Estimates for ideal, clean interfaces

- I-42d CuInSe2(110) on I-42d AgInS2(110): ML-predicted r2SCAN+rVV10 work of separation (WoS) 1.09 J m-2